Surrogate-model predictions

Task: estimate the estimated r2SCAN+rVV10 result for Pnma P2O5(100) on P-4m2 AlGaAs2(112) [zincblende (110)].
Answer: W_sep 0.24 J/m²